Surrogate-model predictions

compound, space group, case, method, migration barrier [eV]
Al2O3, C2/m, "Pd migration by the interstitial mechanism, θ-phase, charge +1", surrogate r2SCAN meta-GGA, 0.36